Formula; Space group; Theory; Size of the spin polarisation at Fermi level [%]
orthorhombic Ti₉Al₅V₂Sn; No. 59; ML-DFT (r2SCAN); 0.2
cubic GdNi₃Mo₃N₇; No. 225; ML-DFT (r2SCAN); 19.4